Estimates, from a fitted model

# ML-estimated bandgap [eV]; ML-estimated nanoindentation hardness [GPa]; ML-estimated thermal conductivity [W/m·K]; ML-estimated shear modulus [gigapascals]
NaSb4N7: 2.00 4.52 6.2 36.8
NaGa0.4Ir0.6S2: 1.62 2.94 2.0 29.8
SrMgSi2O6: 7.65 7.6 4.2 67
Ti0.91Zr0.09O2: 3.19 8.6 3.9 87
Y2Re2O7: 0.81 13.0 4.0 92
Cd0.79Ni0.21S: 1.87 1.70 2.3 19.0
Cs0.6Rb0.4EuS2: 1.91 1.68 1.6 18.8
LaN5Ge3: 3.14 13.3 7.2 78
NaLa2NbO6: 3.98 6.0 2.0 51
Sr0.15Eu0.85In2As2: 0.20 3.24 2.5 30.0
K2In3NbSe6: 1.50 1.70 0.72 11.6
CuIn0.75Al0.25S2 (I-42d): 1.77 3.03 2.8 28.0
NaFeSe0.04S1.96: 1.24 1.26 3.7 12.3
ZnH16Cl2O16: 7.15 0.81 1.1 9.5
Cs0.9K0.1AgCl2: 3.98 0.345 0.30 7.2
GaP0.5Sb0.5: 1.46 6.7 11 42.9